Machine-learning estimates for known or invented materials (not calculations).

amorphous W0.77Mg0.23O0.992N1.032
functional: ML-r²SCAN with HSE06's shift
remark: a learned potential made the glass; this method failed a lab check
predicted Tauc gap: 3.04 eV

C12H19N3O4 in Pc, No. 7
functional: ML-HSE06
remark: without LO-TO splitting
top optical phonon: 3297 cm⁻¹

PaO2At in Cmcm, No. 63
functional: ML-r²SCAN+rVV10
hole mass: 0.81 m_e

bcc Cr, single copper impurity atom
functional: ML-r²SCAN
heat of solution from its element: 0.90 eV

amorphous Ge14Se70S16
functional: ML-r²SCAN+rVV10
remark: a learned potential made the glass
density: 3.85 g/cm³

Cd (0001)–1L-MoSSe (S side down) interface
functional: ML-r²SCAN+rVV10 with HSE06 band edges
remark: this method failed a lab check
electron barrier: 0.17 eV

Sn3TeS2 in P2_1/m, No. 11, at 300 K
functional: ML-r²SCAN+rVV10
isotopically pure lattice thermal conductivity: 0.95 W/(m K)

C9H10ClNO5S in P-1
functional: ML-r²SCAN+rVV10
shear modulus: 6.1 GPa

VMn5Ga2 in R-3m, No. 166
functional: ML-r²SCAN
energy of formation: -0.21 eV per atom

BaScAu in P4/nmm, No. 129
functional: ML-r²SCAN
predicted band gap: 0.00 eV

Zn2I3Cl3 in C2
functional: ML-r²SCAN
mean electron mass: 1.42 electron masses

Sr6Mg3AlB9Rh2O27 in P-1, No. 2
functional: ML-r²SCAN
remark: without LO-TO splitting
top optical phonon: 1424 cm⁻¹

YBO2Se in Cmc21, N on O's site, in the growth that favours it most
functional: ML-r²SCAN with HSE06 band edges
remark: further charges may be stable
formation energy with Fermi level in mid gap: 0.68 eV

Zn2Au2O3 in C2/c, (20-1) surface
functional: an ML model of the study of adsorption in HSE06+D4 (starting from r²SCAN's structures)
adsorption energy of H by HSE06+D4: -0.37 eV

amorphous 34.2Ta2O5–32.5Al2O3–33.3SiO2 (mol%)
functional: ML-r²SCAN
remark: a learned potential made the glass
static dielectric constant: 9.7

cubic CaO (100) on an orthorhombic Ag3PSe4 (010) substrate
functional: ML-r²SCAN+rVV10
remark: this method failed a lab check
work of separation: 0.44 J/m²